# Properties predicted by machine learning for known or invented materials (not simulated directly)

crystal, theory, remark, electron barrier [eV]
ZrAl3 (001) [I4/mmm] on a ZnPtF6 (11-20) [R-3] substrate, ML-r2SCAN+rVV10 with HSE06 band edges, this method failed a lab check, 0.9
PtCoO2 (0001) [R-3m] on a CdTe (111)B [F-43m] substrate, ML-r2SCAN+rVV10 with HSE06 band edges, this method failed a lab check, 0.3
W (111) [Pm-3n] on a Cd2GeAs4 (100) [Pnma] substrate, ML-r2SCAN+rVV10 with HSE06 band edges, this method failed a lab check, 0.5
MoO2 (100) [P4_2/mnm] on a MgCl2 (0001) [P-3m1] substrate, ML-r2SCAN+rVV10 with HSE06 band edges, this method failed a lab check, 4.2
"Pm-3m VTc(110) on C2/c LiTa3O8(110), fit 2", ML-r2SCAN+rVV10 with HSE06 band edges, this method failed a lab check, 0.7
"Ti (10-10) [P6_3/mmc] on a RbSmS2 (0001) [R-3m] substrate, fit 2", ML-r2SCAN+rVV10 with HSE06 band edges, this method failed a lab check; 4f levels left out, 2.8
"TaAs (001) [I4_1md] on a Ge (111) [Fd-3m] substrate, fit 2", ML-r2SCAN+rVV10 with HSE06 band edges, this method failed a lab check, 0.6
Ta (111) [Im-3m] on a CaTe (100) [Fm-3m] substrate, ML-r2SCAN+rVV10 with HSE06 band edges, this method failed a lab check, 0.3
Ti2C (100) [Fd-3m] on a SrSe (100) [Fm-3m] substrate, ML-r2SCAN+rVV10 with HSE06 band edges, this method failed a lab check, 0.5
K (110) [Im-3m] on a Bi2Te2S (0001) [R-3m] substrate, ML-r2SCAN+rVV10 with HSE06 band edges, this method failed a lab check, -1.0
Pd (111) [Fm-3m] on a Ba2ZrS4 (101) [I4/mmm] substrate, ML-r2SCAN+rVV10 with HSE06 band edges, this method failed a lab check, -0.2
TmAu (100) [Pm-3m] on a MgCN2 (01-12) [R-3m] substrate, ML-r2SCAN+rVV10 with HSE06 band edges, this method failed a lab check; 4f levels left out, 1.2
Cu2SnTe3 (121) [Imm2] on a CsAu (110) [Pm-3m] substrate, ML-r2SCAN+rVV10 with HSE06 band edges, this method failed a lab check, 0.3
"Ti3B4 (001) [Immm] on a BaAgP (11-20) [P6_3/mmc] substrate, fit 2", ML-r2SCAN+rVV10 with HSE06 band edges, this method failed a lab check, 0.2
P213 RhSi(100) on Pnma SrSnO3(001), ML-r2SCAN+rVV10 with HSE06 band edges, this method failed a lab check, 0.2
Pd3B (010) [Pnma] on a CaPtF6 (01-12) [R-3] substrate, ML-r2SCAN+rVV10 with HSE06 band edges, this method failed a lab check, 1.0
TiN (100) [Fm-3m] on a GaSb (100) [F-43m] substrate, ML-r2SCAN+rVV10 with HSE06 band edges, this method failed a lab check, 0.6
Pm-3m MgPd(100) on Pmc21 AlInN2(010) [wurtzite (10-10)], ML-r2SCAN+rVV10 with HSE06 band edges, this method failed a lab check, 0.9
I4/mmm TiAl3(112) on P4mm BaTiO3(110), ML-r2SCAN+rVV10 with HSE06 band edges, this method failed a lab check, 0.0
LaZn (111) [Pm-3m] on a SrF2 (111) [Fm-3m] substrate, ML-r2SCAN+rVV10 with HSE06 band edges, this method failed a lab check, 1.8
"IrO2 (110) [P4_2/mnm] on a ZnAl2O4 (100) [Fd-3m] substrate, fit 3", ML-r2SCAN+rVV10 with HSE06 band edges, this method failed a lab check, 3.3
FeCo (110) [Pm-3m] on a CdTe (110) [F-43m] substrate, ML-r2SCAN+rVV10 with HSE06 band edges, this method failed a lab check, -0.1
Zr3Te (100) [I-4] on a CaZn2P2 (0001) [P-3m1] substrate, ML-r2SCAN+rVV10 with HSE06 band edges, this method failed a lab check, 0.7
Nb (110) [Im-3m] on a BaTi3O7 (001) [P2_1/m] substrate, ML-r2SCAN+rVV10 with HSE06 band edges, this method failed a lab check, 0.5